Compound; Symmetry; Theory; Remark; Minimum lattice thermal conductivity [W/(m K)]
Cu2 In3 Sr2 Y1; Pmm2, #25; ML-r²SCAN; probably metallic, and in good metals electrons carry most of the heat; 0.496
N1 Ti3 Zn3; Fd-3m, #227; ML-r²SCAN; probably metallic, and in good metals electrons carry most of the heat; 1.47
C2 Ga6 N1 O2; C2/m, #12; ML-r²SCAN; -; 1.31
Bi2 Ta1 Ti1; P-1, #2; ML-r2SCAN+rVV10; probably metallic, and in good metals electrons carry most of the heat; 0.419
Ag5 Ir1 Ni4; P4/mmm, #123; ML-r²SCAN; probably metallic, and in good metals electrons carry most of the heat; 0.804
Pt2 Rh6 Ru1 Sc1 Si2; P4/nmm, #129; ML-r²SCAN; probably metallic, and in good metals electrons carry most of the heat; 1.12
Bi2 In4 Mg1; Cmmm, #65; ML-r²SCAN; probably metallic, and in good metals electrons carry most of the heat; 0.262
WMn2Ge; Ama2; ML-r²SCAN; probably metallic, and in good metals electrons carry most of the heat; 1.02
Co2 Ni4 Pt3; C2/m, #12; ML-r²SCAN; probably metallic, and in good metals electrons carry most of the heat; 1.06
C4 Sc1 Zr5; C2/m, #12; ML-r²SCAN; probably metallic, and in good metals electrons carry most of the heat; 1.32
Co1 Cr2 Mg1 Zn2; P2, #3; ML-r²SCAN; probably metallic, and in good metals electrons carry most of the heat; 1.06
Mn4 Mo1 Sc1; R3m, #160; ML-r²SCAN; probably metallic, and in good metals electrons carry most of the heat; 1.07
S8H16MoO12; P-1; ML-r2SCAN+U+rVV10; -; 0.823
Cu1 Pd1 Sn4; P1, #1; ML-r²SCAN; probably metallic, and in good metals electrons carry most of the heat; 0.477
Ca1 Ir3 Na3 S10 Sr3; Cmmm, #65; ML-r2SCAN+rVV10; -; 0.706
Hf1 Pd6 Sc1; P4/mmm, #123; ML-r²SCAN; probably metallic, and in good metals electrons carry most of the heat; 0.92
Cu2 O3 Pb1; P3m1, #156; ML-r²SCAN; -; 0.626
Hf2 P1 S2; P-3m1, #164; ML-r²SCAN; probably metallic, and in good metals electrons carry most of the heat; 0.577
FeTiGaZn; P4mm; ML-r²SCAN; probably metallic, and in good metals electrons carry most of the heat; 1.05
F4 Pd1 Rb2; P21/c, #14; ML-r²SCAN; -; 0.487
Cr3CoGe2Mo3Ir3; Pmmm; ML-r²SCAN; probably metallic, and in good metals electrons carry most of the heat; 1.15
Al1 Ca1 Cu1; Pnma, #62; ML-r²SCAN; probably metallic, and in good metals electrons carry most of the heat; 0.86
Ca6 Mg7; R-3m, #166; ML-r²SCAN; probably metallic, and in good metals electrons carry most of the heat; 0.637
ZrGdGa2Al2; P-3m1; ML-r²SCAN; probably metallic, and in good metals electrons carry most of the heat; 0.93
Co3 Fe1 Sc2; R-3m, #166; ML-r²SCAN; probably metallic, and in good metals electrons carry most of the heat; 1.02
Ir1 Pd1 Si2 Sr4; C2/m, #12; ML-r²SCAN; probably metallic, and in good metals electrons carry most of the heat; 0.455
B3 Ge1 Se5; P21/c, #14; ML-r2SCAN+rVV10; -; 0.532
Be2 Co3 Tm1; P6/mmm, #191; ML-r²SCAN; probably metallic, and in good metals electrons carry most of the heat; 1.19
Ca2 Ge3 Ir4 Rh1; P-4m2, #115; ML-r²SCAN; probably metallic, and in good metals electrons carry most of the heat; 0.732
Ca1 Co1 In2 Pd1; P4/mmm, #123; ML-r²SCAN; probably metallic, and in good metals electrons carry most of the heat; 0.577
Ag4 Ba3 Sr3; Amm2, #38; ML-r²SCAN; probably metallic, and in good metals electrons carry most of the heat; 0.272
Al2 Cr5 W2 Y13; Pmm2, #25; ML-r²SCAN; probably metallic, and in good metals electrons carry most of the heat; 0.584